Source of all values: a machine-learned model estimating the named method's output, not calculations or measurements. Some random noise has been added.

Evaluating the bulk-to-interface transfer energy (dopant energy at the best interface site minus that in the semiconductor) for the Cu_i defect at the junction of Zr₃Si₂ and Ge(110) (remark: an idealized interface) with estimated DFT (r2SCAN) gives -1.77 eV.
For the segregation energy per dopant atom of an extra Ag atom between lattice sites at the Si(111) face beneath a layer of Lu₃Si₅ (remark: an idealized interface), estimated DFT (r2SCAN) yields about -1.83 eV.
Note on the C₄₉-TiSi₂ (C49)/SiGe(001) interface with Sb occupying one Si site (remark: an idealized interface): segregation energy with estimated DFT (r2SCAN) is -1.1 eV.
Estimated DFT (r2SCAN) | S at a site normally held by Ge at an interface site in the a-Lu₂O₃/Ge(001) stack (remark: an idealized interface; a learned potential made the glass) | minimum segregation energy (interface minus semiconductor interior, at the most favourable site) | -0.5 eV
The estimated DFT (r2SCAN) result for the segregation energy (minimum dopant energy over interface sites minus its energy within the semiconductor) of Al occupying one Si site at the plane of contact between Sr and Si(110) (remark: an idealized interface) is -1.0 eV.
[estimated DFT (r2SCAN)] The best-site segregation energy (interface minus semiconductor interior) for one Cr atom in an interstitial position located at the Si(001)/V₂C boundary (remark: an idealized interface) is -2.23 eV.
Estimated bulk-to-interface segregation energy for Al on a host lattice site at the interface between HfMo₂ (relaxed from COD 1522747) and Si(001) (remark: an idealized interface) (estimated DFT (r2SCAN)): -1.5 eV.
Question: For the Os/Si(111) interface with substitutional Al on the Si site (remark: an idealized interface), what is the segregation energy (best interface site versus semiconductor bulk, negative values favour pile-up) in estimated DFT (r2SCAN)? Answer: -1.6 eV.
Estimated DFT (r2SCAN) | the B-on-Si substitution where NiAs₂ (relaxed from COD 9012572) meets Si(001) (remark: an idealized interface) | dopant segregation energy (best interface site relative to the semiconductor interior, negative if the interface is preferred) | about -0.4 eV
The estimated DFT (r2SCAN) prediction for the segregation energy per dopant atom of the Ti_i defect at the interface of Si(111) with an overlayer of YGa₆ (relaxed from COD 1523759) (remark: an idealized interface) is about -1.4 eV.
